Neural-network predictions for real and hypothetical materials:

[ML-r2SCAN+U shifted to the HSE06 gap] Sr2Mn6Ga3Sb3O20 (space group Cc): optical absorption edge at 10 μm⁻¹ (direct transitions only) = 4.7 eV
[ML-r2SCAN+rVV10 shifted to the HSE06 gap] LuScIn2Te6 (space group P-4): Δn(589 nm) = 0.3